Surrogate-model predictions

crystal  symmetry  case  method  result
cubic ZnSe  -  substitutional Ta on the Zn site as a nearest neighbour of the Cu interstitial  ML-predicted HSE06  neutral complex dissociation energy 0.97 eV
zinc-blende SiGe  F-43m  interstitial Na atom in the first coordination shell of one Al atom in place of a host Si atom, an ordered alloy  estimated HSE06  binding energy (positive if they attract) (Al_Si(-1) + Na_i(+1) → Al_Si–Na_i(0)) 0.41 eV